Neural-network predictions for known or invented materials

With ML-r²SCAN+U and HSE06, we obtain for CaCd2O6 (space group C2/m) a refractive index of 1.9.

Calculations on monoclinic Na2Zr6O13 (space group No. 12) with ML-r²SCANh, of the electrons alone, at long wavelengths yield a refractive index of 1.9.

With ML-r²SCANh, of the electrons alone, at long wavelengths, we obtain for Sm2InB2SbO9 (space group P-1) a refractive index of 1.9.

With ML-r²SCAN, we obtain for Y3BiS6 (space group Cmc21) a refractive index of 2.7.

With ML-HSE06, we obtain for monoclinic SrPtSi2O6 (space group No. 15) a refractive index of 1.8.

Calculations on monoclinic Y2Cu2Cd2S5 (space group No. 12) with ML-HSE06 yield a refractive index of 2.6.

With ML-HSE06, of the electrons alone, at long wavelengths, we obtain for TaNbW2O11 (space group P3m1) a refractive index of 2.0.

Calculations on Rb2PdPt2S4 (space group Fmmm) with ML-r²SCAN and r²SCAN+rVV10 yield a refractive index of 2.5.

With ML-r²SCAN, of the electrons alone, at long wavelengths, we obtain for rhombohedral Lu3YAl4O12 (space group No. 161) a refractive index of 2.0.

With ML-HSE06, we obtain for rhombohedral MoOS (space group No. 160) a refractive index of 3.1.

With ML-r²SCAN+U and HSE06, we obtain for SrZr4(VO4)6 (space group R-3) a refractive index of 1.9.

Calculations on CdAg5PS6 (space group Pc) with ML-r²SCAN yield a refractive index of 2.6.

With ML-r²SCAN, we obtain for AgAuAl2Se4 (space group I-4) a refractive index of 2.7.

With ML-r²SCAN+U and HSE06, we obtain for tetragonal ZnRhFe4O8 (space group No. 96) a refractive index of 2.4.

With ML-HSE06, we obtain for monoclinic PdTeO3 (space group No. 11) a refractive index of 2.2.

With ML-HSE06, we obtain for hexagonal Mg2Mn3O8 (space group No. 186) a refractive index of 2.3.

With ML-r²SCAN, we obtain for Na2UGeO6 (space group P42/m) a refractive index of 1.8.

With ML-HSE06, we obtain for monoclinic SnSi2O6 (space group No. 15) a refractive index of 1.7.

With ML-r²SCAN+U and HSE06, we obtain for tetragonal InNiYO6 (space group No. 102) a refractive index of 2.6.

With ML-r²SCAN, we obtain for Zn3B2Se6 (space group R3) a refractive index of 2.5.

Calculations on monoclinic Mg3Ta6Ti3N16 (space group No. 11) with ML-r²SCAN yield a refractive index of 3.2.

With ML-HSE06, we obtain for monoclinic Ba7Sc2Se6F8 (space group No. 12) a refractive index of 2.0.

Calculations on monoclinic Sr3O2(SO4) (space group No. 11) with ML-HSE06 yield a refractive index of 1.66.

With ML-r²SCAN and r²SCAN+rVV10, we obtain for orthorhombic Ag2SnTe2S (space group No. 36) a refractive index of 3.4.

With ML-HSE06, we obtain for double perovskite Ca2AlNbO6 a refractive index of 2.0.

Calculations on Li2Re6Te34Mo9W6 (space group P422) with ML-HSE06 yield a refractive index of 3.7.

Calculations on monoclinic Sr6Po2SeF6 (space group No. 9) with ML-r²SCAN yield a refractive index of 2.1.

With ML-PBE0, of the electrons alone, at long wavelengths, we obtain for hexagonal Ca15Ti4Cd3Sn2O28 (space group No. 187) a refractive index of 2.0.

With ML-HSE06, we obtain for Na2HgSn2S6 (space group Cc) a refractive index of 2.2.

With ML-r²SCAN, we obtain for Nd2ZnTiO6 (space group P21/c) a refractive index of 2.3.

With ML-r²SCAN and r²SCAN+rVV10, we obtain for monoclinic ZnCdSe2 (space group No. 8) a refractive index of 2.5.

With ML-r²SCAN and r²SCAN+rVV10, we obtain for triclinic C3H3N7O3 (space group No. 2) a refractive index of 1.7.